Learned estimates of DFT results

[ML-DFT-HSE06] cubic ScF3, oxygen incorporated on the fluorine sublattice (OF) (remark: further charges may be stable): (+/0) charge transition level above the VBM = 1.97 eV
[ML-DD-RSH-CAM] YCuSnSeS2 in Cmcm, antisite sulfur on the copper sublattice (SCu) (remark: further charges may be stable): (+/0) charge transition level above the VBM = 0.64 eV
[ML-DFT-HSE06] In2GeTe in I-42d, tin incorporated on the indium sublattice (SnIn) (remark: further charges may be stable): (+/0) charge transition level above the VBM = 0.51 eV
[ML-r²SCAN with HSE06 band edges] Ba6SrZr(BO3)6 in R-3, yttrium incorporated on the strontium sublattice (YSr) (remark: further charges may be stable): (+/0) charge transition level above the VBM = 4.76 eV
[ML-DD-RSH-CAM] CeLiS2 in Pnma, Ce on Li's site (remark: further charges may be stable): (+/0) charge transition level above the VBM = 3.16 eV
[ML-r²SCAN with HSE06 band edges] ScGaP2 in R3m, gallium interstitial (Ga_i) (remark: further charges may be stable): (+/0) charge transition level above the VBM = 1.20 eV
[ML-DFT-HSE06] SrAc2Te4 in Fd-3m, vacancy on the tellurium sublattice (VTe) (remark: further charges may be stable): (+/0) charge transition level above the VBM = 2.22 eV
[ML-r²SCAN+rVV10 with HSE06 band edges] ordered Hg0.25Zn0.75S in Pmn2_1, antisite sulfur on the mercury sublattice (SHg) (remark: further charges may be stable): (+/0) charge transition level above the VBM = 0.57 eV
[ML-DFT-HSE06] Ba2P2TeO9 in P-1, nitrogen incorporated on the oxygen sublattice (NO) (remark: further charges may be stable): (+/0) charge transition level above the VBM = 0.93 eV
[ML-DFT-HSE06] Sr2Al2O5 in Ima2, nitrogen incorporated on the oxygen sublattice (NO) (remark: further charges may be stable): (+/0) charge transition level above the VBM = 0.70 eV
[ML-r²SCAN+rVV10 with HSE06 band edges] Mg3Sb2 in P-3m1, fluorine incorporated on the antimony sublattice (FSb) (remark: further charges may be stable): (+/0) charge transition level above the VBM = 0.55 eV
[ML-DD-RSH-CAM] Ba2Dy2O5 in C2/m, Ba on Dy's site (remark: further charges may be stable; 4f levels left out): (+/0) charge transition level above the VBM = 1.12 eV
[ML-r²SCAN with HSE06 band edges] Gd2SeS2 in P2_1/c, vacancy on the selenium sublattice (VSe) (remark: further charges may be stable): (+/0) charge transition level above the VBM = 2.15 eV
[ML-DFT-HSE06] Mg2TiSn2Se8 in P212121, Sn on Ti's site (remark: further charges may be stable): (+/0) charge transition level above the VBM = 0.10 eV
[ML-r²SCAN with HSE06 band edges] InVO4 in Cmcm, hydrogen interstitial (H_i) (remark: further charges may be stable): (+/0) charge transition level above the VBM = 3.23 eV
[ML-DD-RSH-CAM] Ca2Zr3O8 in P2/c, terbium incorporated on the calcium sublattice (TbCa) (remark: further charges may be stable; 4f levels left out): (+/0) charge transition level above the VBM = 6.36 eV